Crystal & Space group & Theory & Effective hole mass [m0] \\
\hline
NaFe2H2Si3BO11 & P-1 & ML-r2SCAN+U & 31 \\
C12Ga14Na2O3 & P-1 & ML-r2SCAN+rVV10 & 1.1 \\
CoMnSi2O6 & C2/c & ML-r2SCAN+U & 11 \\
Cs2TlInBr6 & Fm-3m & ML-r2SCAN+rVV10 & 0.5 \\
Cr2(PO4)3 & P1 & ML-r2SCAN+U & 7 \\
CaBi2O(BO3)2 & Pnma & ML-r2SCAN+rVV10 & 2.0 \\
Ga2AlO4 & C2/m & ML-r2SCAN & 1.5 \\
Pd3(PO4)2 & P-1 & ML-r2SCAN & 5 \\
PdF2 & Pa-3 & ML-r2SCAN & 2.2 \\
RaS2O5 & Pbcn & ML-r2SCAN & 3.2 \\
InCaFeAmO6 & F-43m & ML-r2SCAN+U & 2.1 \\
Sr3Sc2S6 & I4/mmm & ML-r2SCAN+rVV10 & 0.8 \\
Ga10Cu3Ag3Te12As4 & P-1 & ML-r2SCAN+rVV10 & 0.5 \\
Sr2CaSc8UO18 & P1 & ML-r2SCAN & 5 \\
C2H4CdN8O2 & P-1 & ML-r2SCAN+rVV10 & 6 \\
Cs2RbEuBr6 & Fm-3m & ML-r2SCAN+rVV10 & 3 \\